All values below are estimates from a machine-learned model of what the named method would give, not calculations or measurements. Some random noise has been added.

Next is an interstitial Cr atom sitting between the YCu2 film and the Si(111) surface (remark: an idealized interface), where surrogate r2SCAN puts the best-site segregation energy at about -1.6 eV.
Note on N at a site normally held by Si at the interface between Ni2B (relaxed from COD 1511265) and Si(111) (remark: an idealized interface): segregation energy per atom (most stable interface position minus a position inside the semiconductor) with surrogate r2SCAN is -2.01 eV.
With exchange and correlation described by surrogate r2SCAN, the best-site segregation energy (interface minus semiconductor interior) for one Ni atom in an interstitial position at the Si(110) face beneath a layer of La (fcc) (remark: an idealized interface) is about -1.4 eV.
The surrogate r2SCAN result for the dopant segregation energy of N at an interstitial site at the junction of Na (bcc) and SiGe(001) (remark: an idealized interface) is -1.69 eV.
Surrogate r2SCAN predicts the bulk-to-interface transfer energy (dopant energy at the best interface site minus that in the semiconductor) for one S atom in an interstitial position at the interface between BaSi6 and Si(001) (remark: an idealized interface) to be about -5.5 eV.
Surrogate r2SCAN | an extra Nb atom between lattice sites at the interface of Ge(001) with an overlayer of Pb (remark: an idealized interface) | segregation energy (dopant energy at the best interface site minus that inside the semiconductor) | about -1.8 eV
Within the surrogate r2SCAN approximation, the interface segregation energy (referenced to the dopant inside the semiconductor, negative if the best interface site attracts it) for an extra Pt atom between lattice sites at the interface between amorphous HfSiO4 and Si(001) (remark: an idealized interface; a learned potential made the glass) takes the value -0.6 eV.
According to surrogate r2SCAN, the segregation energy (minimum dopant energy over interface sites minus its energy within the semiconductor) for C at a site normally held by Si at the Pt/Si(110) interface (remark: an idealized interface) equals -1.0 eV.
